Values estimated by a neural network

## Pd (palladium), isolated Mn impurity
ML-r2SCAN results
heat of solution with respect to the pure elemental solute: -1.64 eV

## cubic Co (cobalt) in Pm3̄n, isolated Sn impurity
ML-r2SCAN results
heat of solution with respect to the pure elemental solute: 0.57 eV

## V in Im-3m, dilute Zr solute
ML-r2SCAN results
heat of solution with respect to the pure elemental solute: 1.18 eV

## Nb (niobium), isolated Cu impurity
ML-r2SCAN results
heat of solution with respect to the pure elemental solute: 0.46 eV

## bcc chromium, isolated Zr impurity
ML-r2SCAN results
heat of solution with respect to the pure elemental solute: 1.79 eV

## C in P63/mmc, dilute B solute on C's site
ML-r2SCAN+rVV10 results
heat of solution with respect to the pure elemental solute: 1.04 eV

## cubic Ir (iridium) in Fm3̄m, isolated Pt impurity
ML-r2SCAN results
heat of solution with respect to the pure elemental solute: 0.26 eV

## Ta in Im-3m, dilute Sb solute
ML-r2SCAN results
heat of solution with respect to the pure elemental solute: -0.46 eV

## bcc indium, isolated Cu impurity
ML-r2SCAN results
heat of solution with respect to the pure elemental solute: 0.71 eV

## Pt (platinum), isolated Ga impurity
ML-r2SCAN results
heat of solution with respect to the pure elemental solute: -1.84 eV